| crystal | functional | remark | interface separation energy [J/m2] |
|---|---|---|---|
| tetragonal AgGaSe<sub>2</sub> (110) with a H-phase Ti<sub>2</sub>AlN (0001) overlayer | ML-r2SCAN+rVV10 | this method failed a lab check | 2.93 |